Estimated by a model fitted to DFT

crystal & method & remark & result \\
\hline
TaN(101̄0) [P6̄2m]/WC-type ZrTe(101̄1) stack & estimated r2SCAN+rVV10 & - & ideal work of separation (W_sep) 4.29 J/m2 \\
tetragonal Nb₃Si(100)/bcc W(100) stack & estimated r2SCAN+rVV10 & - & ideal work of separation (W_sep) 5.54 J/m2 \\
monoclinic Ni₃Sn₄(100)/L12 VRh₃(100) stack & estimated r2SCAN+rVV10 & - & ideal work of separation (W_sep) 3.62 J/m2 \\
TaN(110) (rock salt type) covered by Y(0001) & estimated r2SCAN+rVV10 & this method has passed no lab check, and failed one on pairs that react & separation work 3.92 J/m2 \\
orthorhombic perovskite-structured CaZrO₃(001) covered by AgMg(110) & estimated r2SCAN+rVV10 & this method failed a lab check: a work of adhesion's change between two substrates & separation work 1.27 J/m2 \\
P63/mmc LaSeF(0001) on R-3m CuRhO2(10-14) & estimated r2SCAN+rVV10 & - & ideal work of separation (W_sep) 1.18 J/m2 \\
α-Mg₃Sb₂(0001)/cubic AlP(100) stack & estimated r2SCAN+rVV10 & - & ideal work of separation (W_sep) 1.38 J/m2 \\
Pmn21 Cu2HgSiSe4(010) on Cmcm AgCuS(100) & estimated r2SCAN+rVV10 & - & ideal work of separation (W_sep) 0.5 J/m2 \\